{"formula": "Fm-3m Ar(111) on C2/m BaBiO3(111)", "xc": "ML-r2SCAN+rVV10", "interface dipole potential [eV]": -0.24}
{"formula": "I4/mmm Bi2O2Se(103) on P212121 GeF2(100)", "xc": "ML-r2SCAN+rVV10", "interface dipole potential [eV]": -0.63}